Machine-learning estimates, not calculations

When cubic BaO(100) on top of tetragonal AgLaOS(102) is calculated with ML-predicted r2SCAN+rVV10, the work of separation is 1.15 J/m².
When B1 ThSe(100) on top of cubic Ir3Ge7(110) is calculated with ML-predicted r2SCAN+rVV10, the work of separation is 2.07 J/m².
We ran ML-predicted r2SCAN+rVV10 on rhombohedral LiPb(10-11) on top of orthorhombic YSi(010) and found that its work of separation is 1.43 J/m².
When tetragonal MoSi2(101) on top of CsCl-type TiTc(100) is calculated with ML-predicted r2SCAN+rVV10, the work of separation is 5.19 J/m².
When Imma BaAg2(011) on Pnma TiSi(210) is calculated with ML-predicted r2SCAN+rVV10, the work of separation is 1.4 J/m².
We ran ML-predicted r2SCAN+rVV10 on CsCl-type TbMg(111) on top of hexagonal WC(10-10) and found that its work of separation is 3.34 J/m².
We ran ML-predicted r2SCAN+rVV10 on cubic Rb2S(110) on top of orthorhombic perovskite LaCrO3(100) and found that its work of separation is 0.95 J/m².
When P63/mmc Os(0001) on Pnma IrSi(011) is calculated with ML-predicted r2SCAN+rVV10, the work of separation is 4.1 J/m².